# Values estimated by a neural network (not simulated directly)

We ran ML-r²SCAN on orthorhombic Tl2MoO2F4 [Ama2] and found that its electron effective mass is 5.8 mₑ.
We ran ML-r²SCAN on orthorhombic Cs2NaTl3Ru3F18 [Ibam] and found that its electron effective mass is 30 mₑ.
When monoclinic ordered ZnSn0.5Si0.5N2 [Pc] is calculated with ML-r²SCAN+rVV10, the electron effective mass is 0.241 mₑ.
When SrScZnGaB2O8 [R3c] is calculated with ML-r²SCAN, the electron effective mass is 0.53 mₑ.
We ran ML-r²SCAN on Be19SiS19 [P3] and found that its electron effective mass is 0.76 mₑ.
We ran ML-r²SCAN+rVV10 on monoclinic ordered In0.25Al0.75S [P2/m] and found that its electron effective mass is 0.57 mₑ.
We ran ML-r²SCAN on monoclinic RbTl2I3 [P21/c] and found that its electron effective mass is 0.55 mₑ.
We ran ML-r²SCAN+rVV10 on trigonal CsGeAsBr6 [P312] and found that its electron effective mass is 0.95 mₑ.
We ran ML-r²SCAN on hexagonal ordered CaSe0.5S0.5 [P-6m2] and found that its electron effective mass is 0.48 mₑ.
We ran ML-r²SCAN+rVV10 on monoclinic BSF [Cm] and found that its electron effective mass is 0.62 mₑ.
We ran ML-r²SCAN on monoclinic Li3Ca(NbO4)2 [C2/m] and found that its electron effective mass is 4.8 mₑ.
We ran ML-r²SCAN+rVV10 on orthorhombic BaCaHgSb2 [Cmc21] and found that its electron effective mass is 0.219 mₑ.